Approximate values from a learned model for materials that may not exist

[ML-PBEsol+U] monoclinic SrVF7 [P2_1/m, #11] (remark: without LO-TO splitting): ω_max(Γ) = 698 1/cm
[ML-r2SCAN] wurtzite-stannite Cu2CdSiSe4 (remark: without LO-TO splitting): ω_max(Γ) = 417 1/cm
[ML-r2SCAN+U] CaTcSbO6 [P-31c] (remark: without LO-TO splitting): ω_max(Γ) = 710 1/cm
[ML-r2SCAN] monoclinic Ba5Bi2O9Cl2 [P2_1/c, #14] (remark: without LO-TO splitting): ω_max(Γ) = 644 1/cm
[ML-r2SCAN] monoclinic lithium metaarsenate [C2/c, #15] (remark: without LO-TO splitting): ω_max(Γ) = 971 1/cm
[ML-r2SCAN] tetragonal ZrIrAl5 [P4/mmm, #123] (remark: without LO-TO splitting): ω_max(Γ) = 391 1/cm
[ML-r2SCAN] Ba2PtSbO6 [C2/m] (remark: without LO-TO splitting): ω_max(Γ) = 740 1/cm
[ML-r2SCAN+U] orthorhombic Mg2(O3)(SO4) [Pmn2_1, #31] (remark: without LO-TO splitting): ω_max(Γ) = 1270 1/cm
[ML-HSE06] monoclinic ordered Sr0.5Ca0.5AsO2N [P2_1, #4] (remark: without LO-TO splitting): ω_max(Γ) = 992 1/cm
[ML-r2SCAN+U] monoclinic Sr3NiCoO6 [C2/c, #15] (remark: without LO-TO splitting): ω_max(Γ) = 595 1/cm
[ML-r2SCAN] rhombohedral aluminum metaphosphate [R-3m, #166] (remark: without LO-TO splitting): ω_max(Γ) = 1341 1/cm
[ML-r2SCAN] cubic Ti3GaN [Pm-3m, #221] (remark: without LO-TO splitting): ω_max(Γ) = 615 1/cm
[ML-r2SCAN] monoclinic ErSbO4 [P2/c, #13] (remark: without LO-TO splitting): ω_max(Γ) = 759 1/cm
[ML-r2SCAN] trigonal Sc2O2Se [P-3m1, #164] (remark: without LO-TO splitting): ω_max(Γ) = 520 1/cm
[ML-r2SCAN+U+rVV10] monoclinic Am3Tl2InCl18 [C2/m, #12] (remark: without LO-TO splitting): ω_max(Γ) = 316 1/cm
[ML-r2SCAN] monoclinic LaPtF7 [P2_1/c, #14] (remark: without LO-TO splitting): ω_max(Γ) = 641 1/cm